Within ML-r2SCAN+U, the (001) surface of GaCrO3 [C2/m] (from the bulk band edges) is found to have an ionization potential of 6.74 eV.